Estimates, from a fitted model

For each compound: ML-estimated polycrystalline bulk modulus [GPa]; ML-estimated Debye temperature Θ_D [K]; ML-estimated melting point [K]; ML-estimated enthalpy of formation ΔH_f [eV/atom]
Zn$_{3}$La$_{4}$O$_{8}$: 120 360 1727 -2.98
HfNaSi$_{2}$O$_{6}$: 110 531 1854 -3.24
NbBe$_{3}$F$_{11}$: 15 331 575 -3.36
Cr$_{3}$NaGe$_{2}$P$_{6}$O$_{24}$: 69 547 1386 -2.38
In$_{3}$V$_{6}$LiC$_{15}$: 130 494 1810 -0.04
YTi2: 72 295 1581 -0.03
Dy6Mg3Fe4Ge9: 90 313 1554 -0.64
AlTi$_{2}$O: 150 589 2037 -1.62
RePd22: 200 276 1695 0.02
ZrRhCoSi: 190 388 1877 -0.84
CeNa$_{4}$Te$_{2}$C$_{5}$: 33 239 1118 -0.36
Zr$_{6}$Al$_{2}$Mn$_{3}$O$_{18}$: 170 544 1973 -3.35
CsAs$_{2}$AuCl$_{10}$: 10 129 412 -0.90
Cu$_{6}$Sb$_{5}$: 75 257 790 -0.03
WFeTbO$_{6}$: 150 415 1742 -2.60
HoZn$_{0.4}$Hg$_{0.6}$: 73 208 1425 -0.52
TaCa$_{2}$N$_{3}$: 100 392 1946 -1.42
RuLaEuO: 72 210 1561 -1.66
CaFe4As2: 90 307 1308 -0.39
SrGeSeO$_{6}$: 110 460 1425 -1.88
Rh$_{4}$CeP$_{12}$ (Im$\bar{3}$, no. 204): 160 512 1601 -0.75
TeNi$_{2}$Se: 90 251 1214 -0.30
Ta$_{2}$O$_{7}$: 77 326 1372 -2.33
CdEuHf2O6: 160 395 2153 -3.28